Calculated results with some random noise added

| Formula | System | Functional | Remark | Transition level (0/2−) above E<sub>v</sub> [eV] |
|---|---|---|---|---|
| monoclinic ZrO<sub>2</sub> | lanthanum substitutional on zirconium paired with a lanthanum substitutional on zirconium (LaZr–LaZr) | approximate hybrid DFT (HSE06) | the host may rearrange around La_Zr–La_Zr(0) | 1.8 |